A fitted model's guesses for materials that may not exist (not simulated directly):

## orthorhombic Ba2Mg5Zn4 (Fmmm)
ML-DFT-r2SCAN results
lowest plasma frequency: 3.03 eV

## rhombohedral Ti2MoAg6Ni3 (R3m)
ML-DFT-r2SCAN results
lowest plasma frequency: 2.59 eV

## hexagonal EuCs2P2 (P6_3/mmc)
ML-r²SCAN+rVV10 results
lowest plasma frequency: 0.50 eV

## rhombohedral FeCo2Ga4 (R-3m)
ML-DFT-r2SCAN results
lowest plasma frequency: 2.21 eV

## monoclinic TiRu2P3 (C2/m)
ML-r²SCAN+rVV10 results
lowest plasma frequency: 1.94 eV

## monoclinic Ba2Mg7Zn3Cu3Ag18 (C2/m)
ML-DFT-r2SCAN results
lowest plasma frequency: 4.21 eV

## tetragonal Mg4Co9Si2PdRh6 (P4mm)
ML-DFT-r2SCAN results
lowest plasma frequency: 2.80 eV

## rhombohedral Fe3Zn2Si4 (R-3m)
ML-DFT-r2SCAN results
lowest plasma frequency: 1.60 eV